{"formula": "monoclinic Ni2FeO4", "sg": "C2/m", "xc": "ML-r²SCAN", "phonon band centre [cm⁻¹]": 356}